At the ML-r²SCAN+rVV10 level, Cd1 Cs2 Te2 [Ibam] shows a hole mass of 1.99 m_e.